ML estimates

With ML-QSGW, we obtain for Ca2OBr2 in Pnma a predicted band gap of 7.39 eV.
Calculations on Sr2PdHfO6 in Pnma with ML-HSE06 yield a predicted band gap of 2.67 eV.
With ML-HSE06, we obtain for Y4AgBiS8 in R3m a predicted band gap of 2.72 eV.
With ML-HSE06, we obtain for HgZnSeI2 in Imm2 a predicted band gap of 2.21 eV.